Task: estimate the ML-r²SCAN result for the BaCuGa3(100) surface [I4mm, no. 107].
Answer: surface energy γ 0.78 J/m²